Estimates, from a fitted model

Columns: ML-estimated fundamental gap [electronvolts]; ML-estimated Young modulus [GPa]
K2PdSe2 1.45 37.3
MnAg2GeS4 2.35 47.1
Al0.01Cd0.99Bi0.01Te0.99 1.47 37.0
CrSeBr 1.33 41.1
Hg3AsSe4N 1.31 37.4
Ba3ZrAgS6 2.11 68
Y0.5Gd1.5O3 5.44 158
K3Nd(SbSe4)2 1.62 25.6